Estimated by a model fitted to DFT

Calculations on interstitial Ta (Ta_i) diffusion in tetragonal tin monoxide [P4/nmm, No. 129] (charge state +4) with ML-DFT (r2SCAN) yield a migration barrier of 1.22 eV. Calculations on W_Hf-Ni_i in o-hafnium oxide [Pca2_1, No. 29] with ML-hybrid DFT (HSE06) yield a binding energy (positive if they attract) (W_Hf(-4) + Ni_i(-1) → W_Hf–Ni_i(-5)) of 0.94 eV. Calculations on Al_Ti-Be_Ti in anatase titanium dioxide with ML-estimated hybrid DFT (HSE06) yield a binding energy (positive if they attract) (Al_Ti(-1) + Be_Ti(-2) → Al_Ti–Be_Ti(-3)) of -0.04 eV. With ML-predicted hybrid DFT (HSE06), we obtain for a F-for-O substitution complexed with a vanadium interstitial defect in α-quartz silica a binding energy (positive if they attract) (F_O(-1) + vanadium_i(+1) → F_O–vanadium_i(0)) of 2.37 eV. Calculations on Ca_Al-Hf_Al in sapphire (alumina) with surrogate hybrid DFT (HSE06) yield a binding energy (positive if they attract) (Ca_Al(-1) + Hf_Al(0) → Ca_Al–Hf_Al(-1)) of 0.3 eV. With estimated DFT (r2SCAN), we obtain for interstitial S (S_i) diffusion in wurtzite beryllium oxide [P6_3mc, No. 186] (charge state -2) a migration barrier of 2.42 eV. Calculations on interstitial Ti (Ti_i) diffusion in zinc blende boron arsenide [F-43m, No. 216] (charge state +2) with ML-predicted hybrid DFT (HSE06) yield a migration barrier of 2.63 eV. Calculations on interstitial Cl next to interstitial Li in wurtzite GaN [P63mc] with surrogate hybrid DFT (HSE06) (remark: shallow levels aren't counted) yield a transition level above valence band (+2/+1) of 1.92 eV. With surrogate hybrid DFT (HSE06), we obtain for As_O-H_i in HfZrO4 (HZO) [Pc, No. 7] (ordered arrangement of the alloy atoms) a binding energy (positive if they attract) (As_O(+1) + H_i(+1) → As_O–H_i(+2)) of 0.37 eV. Calculations on C_Si-K_i in 4H-silicon carbide with estimated hybrid DFT (HSE06) yield a binding energy (positive if they attract) (Fermi level at the conduction band's bottom) of 0.81 eV. With ML-hybrid DFT (HSE06), we obtain for Cu_La-Mg_La in hexagonal lanthanum oxide a binding energy (positive if they attract) (Cu_La(0) + Mg_La(0) → Cu_La–Mg_La(0)) of 0.7 eV. With ML-predicted hybrid DFT (HSE06), we obtain for F_O-Ti_La in rhombohedral lanthanum aluminate [R-3c, No. 167] (remark: shallow levels aren't counted) a transition level below conduction band (+1/0) of 0.96 eV. With ML-estimated hybrid DFT (HSE06), we obtain for Si_Ga-O_i in InGaZnO4 (IGZO) [P2/m, No. 10] (ordered arrangement of the alloy atoms) (remark: shallow levels aren't counted) a transition level above valence band (+2/+1) of 0.08 eV. With ML-hybrid DFT (HSE06), we obtain for Al_Zn-Be_i in wurtzite zinc oxide a binding energy (positive if they attract) (Fermi level at the valence band's top) of -1.15 eV. Calculations on interstitial Cu next to interstitial Cu in α-quartz GeO2 [P3121] with surrogate hybrid DFT (HSE06) yield a binding energy (positive if they attract) (Cu_i(+1) + Cu_i(+1) → Cu_i–Cu_i(+2)) of -0.42 eV. With surrogate hybrid DFT (HSE06), we obtain for Be on Mg's site next to Li on Mg's site in MgO [Fm-3m] (remark: shallow levels aren't counted) a transition level above valence band (+1/0) of 0.15 eV. Calculations on a vacancy of O next to interstitial Li in cubic Y2O3 [Ia-3] with ML-predicted hybrid DFT (HSE06) yield a binding energy (positive if they attract) (v_O(-1) + Li_i(0) → v_O–Li_i(-1)) of 0.86 eV. Calculations on Na_i-Na_i in zinc blende gallium antimonide [F-43m, No. 216] with ML-estimated hybrid DFT (HSE06) yield a binding energy (positive if they attract) (Na_i(+1) + Na_i(+1) + 2 e⁻ → Na_i–Na_i(0)) of 0 eV. Calculations on Zn_C-Mn_i in diamond (carbon) with ML-estimated hybrid DFT (HSE06) yield a binding energy (positive if they attract) (Zn_C(-2) + Mn_i(+1) → Zn_C–Mn_i(-1)) of 3.7 eV. With surrogate hybrid DFT (HSE06), we obtain for Si_F-Mn_i in alpha-calcium fluoride (remark: shallow levels aren't counted) a transition level above valence band (+4/+3) of 3.32 eV. Calculations on Ba_In-Sn_In in cubic indium oxide with ML-hybrid DFT (HSE06) yield a binding energy (positive if they attract) (between neutral defects) of 2.33 eV. With estimated hybrid DFT (HSE06), we obtain for Cu_i-F_i in hafnon (hafnium silicate) a binding energy (positive if they attract) (Cu_i(-1) + F_i(-1) → Cu_i–F_i(-2)) of 0.14 eV. With ML-predicted hybrid DFT (HSE06), we obtain for Fe_Zn-Vac_Te in zinc blende ZnTe a binding energy (positive if they attract) (between neutral defects) of 0.43 eV. Calculations on diffusion of the Y_Si-Vac_Si complex in C54 titanium disilicide [Fddd, No. 70] with ML-predicted DFT (r2SCAN) yield a migration barrier of 1.94 eV. With estimated hybrid DFT (HSE06), we obtain for Na_Si-O_i in silicon-I a binding energy (positive if they attract) (Na_Si(+1) + O_i(0) → Na_Si–O_i(+1)) of 1.24 eV. Calculations on Al on Mo's site next to C on Mo's site in 2H-MoS2 [P63/mmc] with surrogate hybrid DFT (HSE06) (remark: shallow levels aren't counted) yield a transition level below conduction band (-1/-2) of 0.89 eV. Calculations on S on O's site next to Zn on Zr's site in monoclinic ZrO2 [P21/c] with surrogate hybrid DFT (HSE06) (remark: shallow levels aren't counted) yield a transition level above valence band (0/-2) of 2.5 eV. With surrogate hybrid DFT (HSE06), we obtain for I_O-Sn_Cu in Cu2O (cuprous oxide) [Pn-3m, No. 224] a binding energy (positive if they attract) (I_O(-1) + Sn_Cu(0) → I_O–Sn_Cu(-1)) of 0.23 eV. With ML-predicted DFT (r2SCAN), we obtain for diffusion of the O_Au-Vac_Au complex in fcc gold [Fm-3m, No. 225] a migration barrier of 0.41 eV. Calculations on B_Si-Mn_Si in sinoite (disilicon dinitride oxide) with surrogate hybrid DFT (HSE06) yield a binding energy (positive if they attract) (B_Si(-1) + Mn_Si(-1) → B_Si–Mn_Si(-2)) of -0.29 eV. With ML-hybrid DFT (HSE06), we obtain for Ag_W-Zn_W in 2H-tungsten diselenide [P6_3/mmc, No. 194] (remark: shallow levels aren't counted) a transition level above valence band (0/-1) of 0.37 eV. With surrogate hybrid DFT (HSE06), we obtain for interstitial Y (Y_i) diffusion in β-silicon nitride [P6_3/m, No. 176] (charge state +1) a migration barrier of 0.32 eV.